Output of a DFT surrogate for known or invented materials:

ML-r2SCAN run on hafnium nickel rhodium boride Hf2Ni2Rh4B (I4/mmm, no. 139) finished: interband ε2 at 1 eV = 19.5